Rough figures, taken from calculations and perturbed at random.

The approximate PBE0 result for the transition level above valence band (0/-1) of Ga on Si's site next to Hf on Si's site in α-quartz SiO2 (P3221) (remark: Ga_Si–Hf_Si(0) has rearranged away from the named sites; Ga_Si–Hf_Si(-1) is lower with its parts further apart) is about 2.6 eV.
The transition level above valence band (+1/0) obtained with approximate r2SCAN for Be on C's site next to a vacancy of C in C (Fd-3m) is 0.01 eV.
Evaluating the transition level above valence band (-1/-2) for the Hf–Hf complex (Hf_Al–Hf_Al) in alpha-Al₂O₃ with approximate PBE0 gives about 8.65 eV.
For the B–vacancy complex (B_Si–V_Si) in 3C-SiC (F4̄3m, cubic) (remark: B_Si–v_Si(0) can rearrange into a lower defect; B_Si–v_Si can rearrange into a lower defect), the approximate HSE06 transition level above valence band (0/-1) is about 1.2 eV.
Evaluating the transition level above valence band (+2/+1) for the Ge–Zn complex (Ge_Al–Zn_Al) in α-Al₂O₃ (R3̄c, rhombohedral) with approximate HSE06 gives about -0.2 eV.
The value we adopt for the approximate r2SCAN transition level above valence band (+2/+1) of the Ta–O complex (Ta_Zr–Oᵢ) in monoclinic ZrO₂ (remark: Ta_Zr–O_i(+1) is lower with its parts further apart) is 0.40 eV.
With exchange and correlation described by approximate PBE0, the transition level above valence band (0/-2) for the Mg–Si complex (Mg_Hf–Si_Hf) in monoclinic HfO₂ (remark: the host may rearrange around Mg_Hf–Si_Hf(0)) is about 1.6 eV.
The approximate PBE0 number for the transition level above valence band (+4/+3) of La on Zr's site next to N on O's site in monoclinic ZrO2 (P21/c) (remark: the host may rearrange around La_Zr–N_O(+4)) is about 1.3 eV.
Checked the approximate PBE0 transition level above valence band (-1/-2) for the Sn–vacancy complex (Sn_In–V_In) in monoclinic InGaZnO₄ (P2/m, monoclinic, long-range-ordered alloy) and got about 1.84 eV.
The transition level above valence band (+1/0) that approximate HSE06 assigns to the Au–H complex (Au_Si–Hᵢ) in c-Si is about -0.06 eV.
Here the transition level above valence band (-1/-2) for the Be–Hf complex (Be_Al–Hf_Al) in w-AlN (remark: at or just beyond a band edge in HSE06) is given by approximate r2SCAN as about 4.99 eV.
For the As–H complex (As_B–Hᵢ) in cubic BAs, the transition level above valence band (+1/0) at the approximate HSE06 level of theory is 1.5 eV.
Applied to the Be–Mg complex (Be_B–Mg_B) in cubic BN (F4̄3m, cubic), approximate PBE0 gives the transition level above valence band (0/-1) as 0.68 eV.
The transition level above valence band (+4/+3) for N on O's site next to Si on Hf's site in HfZrO4 (Pc, an ordered alloy) (remark: N_O–Si_Hf(+4) has rearranged away from the named sites), according to approximate r2SCAN, is 0.70 eV.
System: the Hf–vacancy complex (Hf_Al–V_N) in 2H-AlN; functional: approximate PBE0; transition level above valence band (+1/0): about 3.3 eV.
In the approximate r2SCAN description of the Sr–Zr complex (Sr_Hf–Zr_Hf) in monoclinic HfO₂, the transition level above valence band (0/-1) is 0.47 eV.
Approximate HSE06 transition level above valence band (-4/-5) for the Ta–vacancy complex (Ta_Hf–V_Hf) in monoclinic ordered Hf₀.₅Zr₀.₅O₂ (Pc, monoclinic, long-range-ordered alloy) (remark: Ta_Hf–v_Hf(-4) may not be converged; Ta_Hf–v_Hf(-5) may not be converged): about 5.52 eV.
Approximate PBE0 | the C–C complex (C_O–C_O) in alpha-quartz SiO₂ (remark: the host may rearrange around C_O–C_O(+2)) | transition level above valence band (+2/0) | about 2.96 eV
